Learned estimates of DFT results (not first-principles results).

[ML-r2SCAN with HSE06 band edges] ScIn3 on O-terminated diamond(111) (remark: this method failed a lab check): electron barrier = 4.1 eV
[ML-r2SCAN+rVV10 with HSE06 band edges] tetragonal GeO2(110)/rhombohedral MgTiO3(10-14) junction: valence offset (film less substrate) = 0.6 eV
[ML-hybrid DFT (HSE06)] Lu3CuO5 (space group P-6m2): electronic permittivity = 3.9
[ML-r2SCAN with HSE06 band edges] triclinic B3NO6 (space group P1), Si-for-N substitution (SiN) (remark: further charges may be stable): transition level above valence band (+1/0) = 1.7 eV
[ML-DFT (r2SCAN)] a-CaLaSiTeOx (Ca:La:Si:Te = 41:35:12:12) (remark: a learned potential made the glass): static dielectric constant = 17
[ML-DFT (r2SCAN)] rhombohedral W4RhTi4C5(10-14) surface (space group R3m): work function = 4.0 eV
[ML-hybrid DFT (HSE06)] monoclinic Np3MgRb2O12 (space group C2/m): electronic permittivity = 3.5
[ML-r2SCAN+rVV10] a-TiBiBaOx (Ti:Bi:Ba = 59:36:5) (remark: a learned potential made the glass): Young's modulus = 81 GPa
[ML-hybrid DFT (HSE06)] orthorhombic Bi3AgCs3F13 (space group Aea2): estimated band gap = 5.0 eV
[ML-r2SCAN, quasi-harmonic to first order] monoclinic Al3Cr2Mo4C3 (space group C2/c): mean linear thermal expansion at 300 K by r2SCAN = 7 10⁻⁶/K
[ML-DFT (r2SCAN)] CeZr21Ge2O48 (space group Cm): electronic permittivity = 4.8
[ML-r2SCANh] rhombohedral Ti4Hg3NiO12 (space group R3) (remark: without LO-TO splitting): top optical phonon = 764 cm-1
[ML-DFT (r2SCAN)] cubic CdLa3N(110) surface (space group Pm-3m): work function = 2.3 eV
[ML-r2SCAN+rVV10] Cr5NiP2 (space group P-4): energy of formation = -0.3 eV/atom
[ML-hybrid DFT (HSE06)] rhombohedral Y3Rb2BO4N2(10-14) surface (space group R-3m), from the bulk band edges: ionization energy = 3.8 eV
[ML-r2SCAN+rVV10] trigonal NpCaCsCl6 (space group P-31c): energy of formation = -2.5 eV/atom